Approximate values from a learned model for real and hypothetical materials (not calculations)

With ML-HSE06+SOC, we obtain for the In0.375Ga0.625As/Al0.375Ga0.625As0.75P0.25 heterojunction (substrate: GaAs(001)) (remark: this method failed a lab check) a barrier height for holes going from the first layer to the second layer of 0.4 eV.